Machine-learning estimates, not calculations

LiTaO3 [R3c], +1 state of Au on interstitial sites, rhombohedral by ML-estimated r2SCAN => migration barrier 1.17 eV
zinc-blende ZnTe, mobile interstitial Ga, q = +1 by ML-estimated r2SCAN => migration enthalpy 0.99 eV
α-SnO, substitutional aluminum on the tin sublattice next to phosphorus on the oxygen site by ML-estimated HSE06 (remark: shallow levels aren't counted) => transition level above valence band (+1/0) 0.1 eV
wurtzite GaN [P63mc], S on the N sublattice and the Cr interstitial side by side by estimated HSE06 => energy gain upon S_N(+1) + Cr_i(+3) → S_N–Cr_i(+4) -1.78 eV
SiGe, ordered as zinc blende (the real alloy is random), Ca substituting for Ge next to Sc in place of one Si atom by ML-predicted HSE06 (remark: shallow levels aren't counted) => ε(-1/-2) referenced to the valence band edge 0.91 eV
BAs [F-43m], vacancy-mediated calcium diffusion, zinc-blende, on B's site, paired with a vacancy of B, charge +2 by ML-HSE06 => migration barrier 3.53 eV
diamond, Ag-on-C substitution as a nearest neighbour of a vacancy left by a missing C atom by ML-predicted HSE06 => binding energy with pair and constituents neutral 9.26 eV
h-BN [P63/mmc], F in place of one N atom next to substitutional Y on the B sublattice by estimated HSE06 => binding energy of the complex formed via F_N(-1) + Y_B(0) → F_N–Y_B(-1) 3.27 eV
polar orthorhombic HfO2, S substituting for O adjacent to F on the O sublattice by ML-estimated HSE06 (remark: shallow levels aren't counted) => +5/+3 thermodynamic level (from VBM) 1.23 eV
rhombohedral LaAlO3, C on the La sublattice as a nearest neighbour of an interstitial Fe atom by ML-estimated HSE06 => neutral complex dissociation energy 3.16 eV
β-Ga2O3, substitutional Li on the Ga sublattice next to an O_i interstitial by surrogate HSE06 (remark: shallow levels aren't counted) => transition level above valence band (+2/+1) 0.85 eV
InGaZnO4 [P2/m], nearest-neighbor pair of a Na atom at an interstitial site and a Fe_In substitution, an ordered alloy by estimated HSE06 => binding energy (positive if they attract) (between neutral defects) 1.03 eV
alpha-quartz SiO2 [P3221], Al_Si-Y_Si pair by ML-HSE06 (remark: shallow levels aren't counted) => transition level below conduction band (0/-1) 5.89 eV
HfSiO4 [I41/amd], Na on Si's site next to P on O's site by ML-estimated HSE06 => binding energy (positive if they attract) (Na_Si(-3) + P_O(0) → Na_Si–P_O(-3)) 0.68 eV
2H-WS2 [P63/mmc], O atom at an interstitial site beside As on the S site by surrogate HSE06 => binding energy when E_F lies at the conduction band's bottom -0.55 eV
tetragonal rutile SnO2, complex of Al substituting for Sn and B replacing a Sn atom by ML-HSE06 => defect-pair binding energy for Al_Sn(-1) + B_Sn(0) → Al_Sn–B_Sn(-1) 0.44 eV
rock-salt MgO, substitutional K on the Mg site directly beside interstitial Ni by ML-estimated HSE06 (remark: shallow levels aren't counted) => thermodynamic charge transition level (+1/0) from the valence band 2.77 eV
α-Al2O3 [R-3c], nearest-neighbour pair of the Cu interstitial and W on the Al sublattice by ML-HSE06 => stabilization energy of the pair in W_Al(-1) + Cu_i(-1) → W_Al–Cu_i(-2) 2.04 eV
silicon (Si), interstitial Co atom complexed with an interstitial vanadium atom by estimated HSE (remark: shallow levels aren't counted) => (0/+1) charge transition level above the VBM 0.75 eV
Hf0.5Zr0.5O2 in hafnia's polar orthorhombic form, with Hf and Zr in alternate (001) planes, Cd at a site normally held by Hf as a nearest neighbour of As on the O sublattice by estimated HSE06 (remark: shallow levels aren't counted) => transition level below conduction band (+1/-1) 2.84 eV
germanium, Ge_i-Mn_i complex by ML-predicted HSE06 => binding energy (positive if they attract) (between neutral defects) 1.28 eV
zinc-blende GaAs, Li_i-Li_i pair by ML-predicted HSE06 (remark: shallow levels aren't counted) => thermodynamic charge transition level (+2/0) from the valence band 1.26 eV
w-AlN, complex of a single Sn atom replacing Al and substitutional Na on the Al site at nearest-neighbour separation by ML-HSE06 (remark: shallow levels aren't counted) => transition level below conduction band (-1/-3) 0.26 eV
zinc-blende CdTe, Si_Cd substitution beside arsenic replacing a tellurium atom by ML-estimated HSE06 => charge-conserving binding energy for As_Te(-1) + Si_Cd(+2) → As_Te–Si_Cd(+1) 0.96 eV
zinc-blende GaSb, 1NN complex of an extra C atom between lattice sites with a vacant Ga site by ML-HSE06 (remark: shallow levels aren't counted) => +1/-1 level, VBM-referenced 0.21 eV
GaP [F-43m], As migration by the vacancy mechanism, zinc-blende, on P's site, paired with a vacancy of P, charge +1 by ML-predicted HSE06 => migration barrier 2.86 eV
wurtzite BeO, Na on Be's site next to Te on O's site by ML-predicted HSE06 (remark: shallow levels aren't counted) => thermodynamic charge transition level (+4/+3) from the valence band 0.15 eV
cuprite Cu2O, complex of chlorine in place of one oxygen atom and molybdenum at a copper site by ML-estimated HSE06 => pair binding energy at total charge 0 0.88 eV
cubic Sc2O3, extra, interstitial Li atom beside a Ga_Sc substitution by ML-HSE06 => energy gain upon Ga_Sc(0) + Li_i(+1) → Ga_Sc–Li_i(+1) 0.36 eV
ZnS [F-43m], interstitial Pt, q = +2, zinc-blende by surrogate r2SCAN => kinetic barrier to long-range diffusion 1.03 eV
zircon (ZrSiO4), Ag occupying one Zr site and Sc occupying one Si site on neighbouring sites by estimated HSE06 => fixed-charge binding energy for Ag_Zr(0) + Sc_Si(-1) → Ag_Zr–Sc_Si(-1) 0.78 eV
GeO2, Br_i with charge -1, rutile by ML-r2SCAN => activation energy for migration 0.44 eV